Rough figures, taken from calculations and perturbed at random.

Method: approximate r2SCAN meta-GGA; property: E(d = 4.41 Å) − E(nearest pair) for q = -3 (lowest found); structure: a N dopant on an O site neighboring a vacant Sn site in alpha-SnO; value: about -0.6 eV.
If you need the E(d = 4.7 Å) − E(nearest pair) for q = 0 (lowest found) for an As-on-Ga antisite defect neighboring a Ga-on-As antisite defect in ZB GaAs, approximate r2SCAN meta-GGA gives 1.31 eV.
The value we adopt for the approximate r2SCAN meta-GGA E(d = 3.61 Å) − E(nearest pair) for q = -1 (lowest found) of an Al dopant on a Si site neighboring a vacant C site in 4H-SiC (P6$_3$mc) is about 0.53 eV.
The approximate r2SCAN meta-GGA data give the E(d = 4.64 Å) − E(nearest pair) for q = 0 (lowest found) for a F dopant on an O site neighboring a N dopant on an O site in bixbyite In$_2$O$_3$ as 0.35 eV.
Checked the approximate r2SCAN meta-GGA E(d = 3.96 Å) − E(nearest pair) for q = 0 (lowest found) for a F dopant on an O site neighboring a N dopant on an O site in alpha-Al$_2$O$_3$ (R$\bar{3}$c) and got 0.3 eV.
Our approximate r2SCAN meta-GGA estimate of the E(d = 4.61 Å) − E(nearest pair) for q = +1 (lowest found) for a N dopant on an O site neighboring a vacant O site in m-HfO$_2$ is 0.83 eV.
Approximate r2SCAN meta-GGA E(d = 4.27 Å) − E(nearest pair) for q = 0 (lowest found) for an Al dopant on a Ti site neighboring a F dopant on an O site in anatase TiO$_2$ (I4$_1$/amd): about -0.1 eV.
Note on Ca on Al's site next to Ge on Al's site in α-Al2O3 (R-3c): E(d = 3.85 Å) − E(nearest pair) for q = 0 (lowest found) with approximate r2SCAN meta-GGA is about 0.4 eV.
For a C dopant on an O site neighboring a Ca dopant on a Zr site in m-ZrO$_2$, we find the approximate r2SCAN meta-GGA E(d = 3.88 Å) − E(nearest pair) for q = -4 (lowest found) to be about -0.86 eV.
Result for F on O's site next to Zn on Al's site in alpha-Al2O3 (R-3c), approximate r2SCAN meta-GGA level, E(d = 4.33 Å) − E(nearest pair) for q = 0 (lowest found): about 0.54 eV.
The approximate r2SCAN meta-GGA value of the E(d = 4.5 Å) − E(nearest pair) for q = 0 (lowest found) for a N dopant on an O site neighboring a Ti dopant on a Ga site in beta-Ga$_2$O$_3$ is about 0.54 eV.
For the E(d = 4.37 Å) − E(nearest pair) for q = +1 (lowest found) for a Ti dopant on an Al site neighboring an Y dopant on an Al site in w-AlN, the approximate r2SCAN meta-GGA value is about 0.09 eV.
[approximate r2SCAN meta-GGA] The E(d = 4.17 Å) − E(nearest pair) for q = -1 (lowest found) for a N dopant on an O site neighboring a Ti dopant on a Hf site in ordered Hf$_{0.5}$Zr$_{0.5}$O$_2$ (Pc, ordered alloy) is 0.13 eV.
Approximate r2SCAN meta-GGA puts the E(d = 4.34 Å) − E(nearest pair) for q = +1 (lowest found) for a N dopant on an O site neighboring a vacant O site in sapphire (Al$_2$O$_3$) at about 0.8 eV.
For a system consisting of a N dopant on an O site neighboring a Ta dopant on a Sn site in rutile SnO$_2$, the approximate r2SCAN meta-GGA E(d = 3.61 Å) − E(nearest pair) for q = 0 (lowest found) is about 0.56 eV.
The E(d = 3.85 Å) − E(nearest pair) for q = 0 (lowest found) that approximate r2SCAN meta-GGA assigns to a Ca dopant on an Al site neighboring a Ti dopant on an Al site in corundum (Al$_2$O$_3$) is 0.16 eV.
The approximate r2SCAN meta-GGA value of the E(d = 4.29 Å) − E(nearest pair) for q = -2 (lowest found) for a Li dopant on a Ga site neighboring a S dopant on an O site in monoclinic Ga$_2$O$_3$ is 0.35 eV.
The predicted E(d = 5.68 Å) − E(nearest pair) for q = 0 (lowest found) for an Al substitutional neighboring a N substitutional in diamond-cubic Ge (Fd$\bar{3}$m), using approximate r2SCAN meta-GGA, is about 1.0 eV.
